Task: estimate the ML-DFT (r2SCAN) result for the (010) surface of NaNb2O4 [Pmmn].
Answer: γ_surf 0.53 J m-2

Q: What does ML-r²SCAN+rVV10 give for monolayer InSe/Mo(111)?
A: The work of adhesion W_adh for rigid separation is 4.24 J m-2.

Task: estimate the ML-r²SCAN, without spin-orbit coupling, over all directions result for MgSrO2 [Pmc21].
Answer: electron effective mass 0.42 m_0

Q: What does ML-r²SCAN, quasi-harmonic to first order give for LiSrBiMoO6 [P21]?
A: The average linear CTE at room temperature (r2SCAN) is 17.6 10⁻⁶/K.